Machine-learning estimates, not calculations

Compound	System	Theory	Result
crystalline InGaZnO4, with Ga and Zn ordered in rows	Ca substituting for In adjacent to the Al_Zn substitutional defect	ML-estimated HSE06	binding energy (positive if they attract) (between neutral defects) 2.92 eV
sinoite (Si2N2O)	Li_Si-Nb_Si complex	ML-estimated HSE06	binding energy of the pair in charge state -4 -1.36 eV
wurtzite AlN	In substituting for Al with Ge occupying one Al site as its nearest neighbour	ML-estimated HSE06	complex binding energy with E_F at the conduction band's bottom 0.17 eV
monoclinic HfO2	lithium substituting for hafnium next to a lutetium atom occupying a hafnium site	ML-HSE06	fixed-charge binding energy (q = +1) 0.88 eV